At the ML-r²SCAN+rVV10 with HSE06 band edges level, substitutional Ca on the Sn site in ordered ZnSnAs$_{1.5}$P$_{0.5}$ (space group C2, monoclinic) (optimal growth conditions for forming the defect) (remark: further charges may be stable) shows a ΔH$_{f}$ (E$_{F}$ = E$_{VBM}$ + E$_{g}$/2) of 2.4 eV. According to ML-r2SCAN, the (101) surface of VPdPt2 (space group I4/mmm) has a surface formation energy of 2.3 J/m2. At the ML-r²SCAN+rVV10 with HSE06 band edges level, a Nb(110) coating on corundum-structured Ga$_{2}$O$_{3}$(11$\bar{2}$0) shows an n-type Schottky barrier height of 0.3 eV. At the ML-r2SCAN level, intermetallic Nd$_{3}$CuGa$_{3}$ (space group C2/m, monoclinic) (remark: 4f levels left out) shows a predicted band gap of 0.0 eV. At the ML-r2SCAN level, the (101) surface of Hf$_{2}$O (hafnium oxide) (space group Pnnm, orthorhombic) shows a surface formation energy of 2.0 J/m2. According to ML-r2SCAN, a crystalline Mo$_{3}$PdC$_{4}$ electrode on a-HfO$_{2}$ (remark: a learned potential made the glass) has an ideal work of separation with unrelaxed surfaces of 1.5 J/m2. At the ML-r²SCAN+D3 level, Ge–Se–S glass (18 at.% Ge, 21 at.% Se and 61 at.% S) (remark: a learned potential made the glass) shows a predicted bandgap without tail states of 2.2 eV. At the ML-r²SCAN+rVV10 level, amorphous Ge37As12Se38Te13 (remark: a learned potential made the glass) shows a formation energy of -0.1 eV/atom.